ML-r2SCAN gives monoclinic Zn₁₅Ti₂Sc₄Zr₃ (C2) a unscreened plasma energy of free electrons of 2.7 eV. ML-r2SCAN predicts that tetragonal BiGa₅Si (P4/mmm) has a unscreened plasma energy of free electrons of 7.9 eV. ML-r2SCAN predicts that tetragonal Mn₉Ta₂Mg (P4/mmm) has a unscreened plasma energy of free electrons of 2.4 eV. ML-r2SCAN gives Ta2FeB2 (Immm) a unscreened plasma energy of free electrons of 4.2 eV. ML-r2SCAN gives monoclinic Pd₃Ca₂Te₂ (C2/m) a unscreened plasma energy of free electrons of 2.6 eV. ML-r2SCAN predicts that monoclinic Ir₂Ca₈Sr (C2/m) has a unscreened plasma energy of free electrons of 2.4 eV. ML-r2SCAN gives cubic PtPdZr₂ (Fm3̄m) a unscreened plasma energy of free electrons of 5.5 eV. ML-r2SCAN predicts that hexagonal Bi₂FeY₆ (P6̄2m) has a unscreened plasma energy of free electrons of 1.8 eV. ML-r2SCAN gives rhombohedral RhGe (R3m) a unscreened plasma energy of free electrons of 3.8 eV. ML-r2SCAN predicts that monoclinic Ru₃Rh₂Ca₂ (C2/m) has a unscreened plasma energy of free electrons of 3.9 eV. ML-r2SCAN predicts that orthorhombic RuGaMg₃ (Cmcm) has a unscreened plasma energy of free electrons of 4.0 eV. ML-r2SCAN predicts that orthorhombic Ga₇Ag₄ (Fmm2) has a unscreened plasma energy of free electrons of 6.5 eV.